Estimated by a model fitted to DFT

At the surrogate r2SCAN+rVV10 level, the V3Sb (110) (Pm-3n)/Mo3Ga (110) (Pm-3n) interface shows a work of separation of 6.75 J/m². At the surrogate r2SCAN+rVV10 level, the PrMg (100) (Pm-3m)/NiSb2 (010) (Pnnm) interface shows a work of separation of 2.71 J/m². According to surrogate r2SCAN+rVV10, Fm-3m Fe3Al(100) on Pm-3m LaMg(100) has a work of separation of 2.5 J/m². According to surrogate r2SCAN+rVV10, the Zr (10-10) (P63/mmc)/PtCoO2 (01-12) (R-3m) interface has a work of separation of 4.36 J/m². At the surrogate r2SCAN+rVV10 level, R-3 ZnTiO3(10-14) on Fd-3m C(100) shows a work of separation of 1.83 J/m². According to surrogate r2SCAN+rVV10, the PbZrO3 (001) (Pbam)/AuI (001) (P42/ncm) interface has a work of separation of 0.36 J/m². At the surrogate r2SCAN+rVV10 level, the Cu2SnS3 (010) (Cc)/BiAlO3 (11-20) (R3c) interface shows a work of separation of 1.34 J/m². At the surrogate r2SCAN+rVV10 level, P63/mmc Nb2GaC(0001) on Pm-3m ErMg(100) shows a work of separation of 3.21 J/m².